manganese(II) antimonate (MnSb2O6) (Pbcn) / ML-r2SCAN+U shifted to the HSE06 gap / direct-transition absorption coefficient α(589 nm): 0.1 per μm
Cs2UH4F2 (C2/m) / ML-r2SCAN+U shifted to the HSE06 gap / direct-transition absorption coefficient α(589 nm): 0.0 per μm
Na2HoTeO4(PO4) (Ibca) / ML-r2SCAN shifted to the HSE06 gap / direct-transition absorption coefficient α(589 nm): 0.0 per μm
K3I2Cl (P-3m1) / ML-r2SCAN shifted to the HSE06 gap+SOC / direct-transition absorption coefficient α(589 nm): 0.0 per μm
TlGaPo2 (I4/mcm) / ML-r2SCAN+rVV10 shifted to the HSE06 gap / direct-transition absorption coefficient α(589 nm): 34.2 per μm
Sr3NdW2O9 (P63/m) / ML-r2SCAN shifted to the HSE06 gap / direct-transition absorption coefficient α(589 nm): 6.2 per μm
C8H24AuIP2 (Cmcm) / ML-r2SCAN+rVV10 shifted to the HSE06 gap / direct-transition absorption coefficient α(589 nm): 0.0 per μm
LuBeAsTe (P3m1) / ML-r2SCAN shifted to the HSE06 gap / direct-transition absorption coefficient α(589 nm): 0.3 per μm